Estimated by a model fitted to DFT

Calculations on B_{C}–Be_{Si} in β-SiC with surrogate HSE06 yield a pairing energy for B_{C}^{0} + Be_{Si}^{0} -> (B_{C}-Be_{Si})^{0} (positive if bound) of 1.7 eV.
Calculations on I on O's site next to Mg on Ti's site in rutile TiO2 in P42/mnm with estimated HSE06 yield a pairing energy for I_{O}^{+3} + Mg_{Ti}^{0} -> (I_{O}-Mg_{Ti})^{+3} (positive if bound) of 1.12 eV.
With ML-predicted HSE06, we obtain for N_{O}–Ti_{Zr} in HfZrO4 in Pc (an ordered alloy) a pairing energy for N_{O}^{-1} + Ti_{Zr}^{-2} -> (N_{O}-Ti_{Zr})^{-3} (positive if bound) of -0.54 eV.
Calculations on W on Hf's site next to W on Hf's site in monoclinic HfO2 in P21/c with ML-predicted HSE06 (remark: shallow levels aren't counted) yield a (+3/+2) level relative to the valence band maximum of 2.56 eV.
Calculations on Ga on Al's site next to S on O's site in θ-Al2O3 in C2/m with surrogate HSE06 (remark: shallow levels aren't counted) yield a (+3/+2) level relative to the valence band maximum of 0.22 eV.
Calculations on Be_{Si}–C_{O} in sinoite (Si2N2O) with ML-estimated HSE06 yield a pairing energy for neutral pair from neutral constituents (positive if bound) of 2.87 eV.
With ML-predicted HSE06, we obtain for Fe on Zn's site next to Li on Zn's site in wurtzite ZnO in P63mc (remark: shallow levels aren't counted) a (+1/0) level's depth below the conduction band minimum of 2.09 eV.
Calculations on Re on In's site next to interstitial H in InGaZnO4 in P2/m (an ordered alloy) with ML-estimated HSE06 yield a pairing energy for Re_{In}^{+1} + H_{i}^{+1} -> (Re_{In}-H_{i})^{+2} (positive if bound) of -0.17 eV.